amorphous Si63Al27Y10 oxide by an ML model of a learned potential → mass density (ρ) 2.6 g/cm3
Sr₃Sc₂O₆ (space group I4/mmm), Li(Sr), in the growth limit that most favours this defect by ML-r²SCAN with HSE06 band edges (remark: further charges may be stable) → midgap formation energy 0.6 eV